Estimates, from a fitted model

For each compound: ML-estimated T_m [K]; ML-estimated Debye temperature Θ_D [K]; ML-estimated highest zone-center phonon frequency [cm⁻¹]; ML-estimated volume per atom [Å³]; ML-estimated rigidity [gigapascals]
F5 H6 K1 O1: 370, 290, 2471, 10.5, 7.7
Ca1 O3 Ta1: 2360, 470, 743, 12.1, 80
Tl2H4CO: 504, 160, 2598, 14.1, 8
Br3 Cs1 Pt2: 764, 110, 240, 31, 6.7
Si1 Yb1: 1672, 290, 333, 21, 46
Cu1.4Ag0.001I0.599: 997, 170, 212, 21, 15
Cr2 Te1: 1397, 240, 256, 17.4, 30
La1 Pd1 Y2: 1175, 170, 148, 29, 16